PuCs2I2Br4 in I4/mmm was studied in ML-r2SCAN+rVV10, where its me* equals 13.7 mₑ. TaPuBa2O6 in C2/m was studied in ML-r2SCAN meta-GGA, where its me* equals 1.37 mₑ. SnNa2TeO6 in P2_1/c was studied in ML-r2SCAN meta-GGA, where its me* equals 0.36 mₑ. Within ML-r2SCAN+rVV10, CuLa2KS4 in Cmcm is found to have a me* of 0.79 mₑ.